Q: What does ML-r2SCAN meta-GGA give for ruthenium containing dissolved bismuth at 700 kelvin?
A: The free energy of segregation to grain boundaries is -1.04 eV.

Task: estimate the ML-r2SCAN meta-GGA result for rhodium containing dissolved mercury at 700 kelvin.
Answer: free energy of segregation to grain boundaries -0.70 eV